Crystal & Space group & System & Functional & Remark & Result \\
\hline
CaMnP4O12 & C2/c, monoclinic & - & ML-r²SCAN+U & - & Young's modulus of elasticity 64 GPa \\
SrO (strontia) & Fm$\bar{3}$m, #225 & vacant Sr site, in the growth limit that most favours this defect & ML-r²SCAN with HSE06 band edges & further charges may be stable & defect formation energy at the valence band maximum (q = 0) 3.98 eV \\
Mg5S4Se & P3m1 & - & ML-r²SCAN+rVV10 and r²SCAN & - & average ħω_LO 49.5 meV \\
CoNi24Pt2W6 & C2/m & - & ML-r²SCAN & - & reflectance at 450 nm 63.1 % \\
Na4Ce3ThS8 & R-3m & - & ML-r²SCAN & - & density 4.18 g/cc \\
cubic Si(111) on hexagonal SrCuAs(10$\bar{1}$2), coincidence cell 2 & - & - & ML-r²SCAN+rVV10 & - & interface dipole (ID) 1.53 eV \\
SrCuMn$_2$O$_5$ (strontium copper manganese oxide) & Pbcn, #60 & - & ML-r²SCAN+U & - & vibrational contribution to the free energy at 100 K 60.9 meV per atom \\
Al$_4$B$_6$Te$_5$Se$_5$Cl$_{10}$ & P3m1, #156 & - & ML-r²SCAN+rVV10 shifted to the HSE06 gap & - & direct absorption coefficient at 589 nm 0.0 per μm \\